According to ML-r2SCAN+U, cubic Co1 O16 Sn3 V4 (space group I-43m) has an energy of formation of -2.07 eV per atom.
At the ML-r2SCAN+rVV10 level, a-ZnO–In2O3–SnO2 (68.7 mol% ZnO, 20.5 mol% In2O3, 10.8 mol% SnO2) (remark: a learned potential made the glass) shows a density of 6.25 g/cm³.
At the ML-RPBE level, a (001)-oriented tetragonal Al2 Ba1 Ni2 surface (space group P4/nmm) shows an adsorption energy of OH by RPBE of -1.45 eV.
At the ML-r2SCAN level, a (100)-oriented cubic O6 Te1 Tl2 W1 surface (space group P213) (from the bulk band edges) shows an ionization potential of 6.39 eV.
At the ML-r2SCAN level, a neutral oxygen vacancy in monoclinic Co3 Fe2 O8 (space group C2/m) (O-rich chemical potentials) shows a defect formation energy of 2.89 eV.
According to an ML model of the study of a defect (r2SCAN, against HSE06's band edges), a chlorine interstitial defect in orthorhombic zinc silicate (Zn2SiO4) (space group Pnma) (remark: further charges may be stable) has a defect's formation energy in mid-gap, under the growth that favours it of 3.64 eV.
At the ML-r2SCAN level, orthorhombic Cr1 Mg3 N4 (space group Pmn21) shows an electronic permittivity of 5.56.
According to ML-r2SCAN, a neutral silicon vacancy in cubic ordered Sn0.125Si0.875 (space group P-43m) (Si-rich chemical potentials) has a defect formation energy of 3.22 eV.
According to ML-r2SCAN, a (311)-oriented cubic Re2 Ti1 V1 surface (space group Fm-3m) has a work function of 4.02 eV.
According to ML-HSE06 + spin-orbit coupling, In0.625Al0.1875Ga0.1875As/CdS on InP(001) (remark: this method failed a lab check) has a hole barrier from the first layer into the second of 1.30 eV.
According to ML-r2SCAN, monoclinic Co3 Mg2 S8 Ti1 (space group C2/m) has a bulk modulus of 92 GPa.
According to ML-r2SCAN+rVV10, the (11-20) surface of SnV2I6 (space group R3m) has a surface energy of 0.32 J/m².
At the ML-r2SCAN+rVV10 level, CsNbOCl4 (space group C2) (remark: without LO-TO splitting) shows a top optical phonon of 763 cm⁻¹.
According to ML-r2SCAN+rVV10, the Pd (111)/ZnF2 (100) interface (remark: this method failed a lab check) has a work of separation of 0.59 J/m².
According to ML-r2SCAN, a (010)-oriented orthorhombic Bi1 O6 Sn1 Ta1 surface (space group Imm2) has a surface energy of 0.86 J/m².
At the ML model of the study of adsorption in HSE06+D4 (starting from r2SCAN's structures) level, the (100) surface of CdPo (space group F-43m) shows an adsorption energy of S by HSE06+D4 of 0.61 eV.